At the ML-r²SCAN+rVV10 level, HfNb2Te2S4 (No. 156) shows a cohesive energy with spin-orbit coupling of 5.2 eV/atom.
At the ML-r²SCAN level, Zr3Ge6Bi5 (No. 71) shows a cohesive energy with spin-orbit coupling of 3.7 eV/atom.
At the ML-r²SCAN level, Zr2MnPd (P4/mmm) shows a cohesive energy with spin-orbit coupling of 5.0 eV/atom.
At the ML-r²SCAN+rVV10 level, Rb2SiTe2Se (No. 12) shows a cohesive energy with spin-orbit coupling of 3.2 eV/atom.
According to ML-r²SCAN+rVV10, Ac2OPI (I-4m2) has a cohesive energy with spin-orbit coupling of 5.5 eV/atom.
At the ML-r²SCAN level, Zr4Al2Ag10Se5S10 (No. 12) shows a cohesive energy with spin-orbit coupling of 4.1 eV/atom.
At the ML-r²SCAN level, Na2TlBiS4 (No. 121) shows a cohesive energy with spin-orbit coupling of 2.8 eV/atom.
According to ML-r²SCAN, Sc2InSn2 (P4/mbm) has a cohesive energy with spin-orbit coupling of 3.7 eV/atom.
According to ML-r²SCAN+rVV10, C14H12N4PbS2 (Pc) has a cohesive energy with spin-orbit coupling of 4.9 eV/atom.
At the ML-r²SCAN level, Ir4SeGa (No. 12) shows a cohesive energy with spin-orbit coupling of 5.2 eV/atom.
At the ML-r²SCAN level, Cs2BiWO4(AsO4) (Ibca) shows a cohesive energy with spin-orbit coupling of 4.7 eV/atom.
At the ML-r²SCAN level, Ru3Au2Sn2 (No. 166) shows a cohesive energy with spin-orbit coupling of 4.4 eV/atom.
According to ML-r²SCAN, VMnAs2 (No. 164) has a cohesive energy with spin-orbit coupling of 3.9 eV/atom.
According to ML-r²SCAN+rVV10, SbSeP (No. 62) has a cohesive energy with spin-orbit coupling of 3.1 eV/atom.
At the ML-r²SCAN+rVV10 level, LiTl4F5 (I4/m) shows a cohesive energy with spin-orbit coupling of 3.4 eV/atom.
According to ML-r²SCAN, La3ZnCu2Ag11Ge (No. 12) has a cohesive energy with spin-orbit coupling of 3.4 eV/atom.
According to ML-r²SCAN+rVV10, LaCuSe2 (No. 31) has a cohesive energy with spin-orbit coupling of 4.9 eV/atom.
At the ML-r²SCAN level, HfPd2Zn2 (No. 70) shows a cohesive energy with spin-orbit coupling of 4.0 eV/atom.
According to ML-r²SCAN, In8Au2Bi (No. 12) has a cohesive energy with spin-orbit coupling of 2.5 eV/atom.
At the ML-r²SCAN level, ScTa2Ga9 (No. 123) shows a cohesive energy with spin-orbit coupling of 3.9 eV/atom.
At the ML-r²SCAN level, WCuSi (No. 62) shows a cohesive energy with spin-orbit coupling of 5.4 eV/atom.
At the ML-r²SCAN level, SrPdCuGe2 (No. 119) shows a cohesive energy with spin-orbit coupling of 4.0 eV/atom.
At the ML-r²SCAN level, Ir5ScRu4 (No. 123) shows a cohesive energy with spin-orbit coupling of 6.3 eV/atom.
At the ML-r²SCAN level, Sc4Nb2Pt3C3 (No. 15) shows a cohesive energy with spin-orbit coupling of 6.5 eV/atom.